Compound & Symmetry & Theory & v_m [km s⁻¹] \\
\hline
Ti₅NbS₅ & C2/m, No. 12 & ML-DFT (r2SCAN) & 4.3 \\
CaNBr & C2/m, No. 12 & ML-DFT (r2SCAN) & 2.3 \\
Sr₃Pd₃Al & C2/m, No. 12 & ML-DFT (r2SCAN) & 2.1 \\
MgHf₂Rh₄Cd & P2/m, No. 10 & ML-DFT (r2SCAN) & 2.9 \\
Sc3TaS7 & Cmcm & ML-DFT (r2SCAN) & 3.4 \\
Y₁₂Sc₉MnSn₂Ge₉ & P4/mmm, No. 123 & ML-DFT (r2SCAN) & 3.5 \\
AgFe₁₄Mg & Amm2, No. 38 & ML-DFT (r2SCAN) & 2.9 \\
Zn₃AlBi₂ & Pm, No. 6 & ML-DFT (r2SCAN) & 1.6 \\
Cu₂MgSrSe₄ & I4̄, No. 82 & ML-DFT (r2SCAN) & 1.9 \\
MgV2SiO8 & I-42d & ML-DFT (r2SCAN) & 4.0 \\
CaAg₂Zn₂ & I4/mmm, No. 139 & ML-DFT (r2SCAN) & 1.7 \\
Li2Mn6Al10SiNi5 & I-43m & ML-DFT (r2SCAN) & 4.1 \\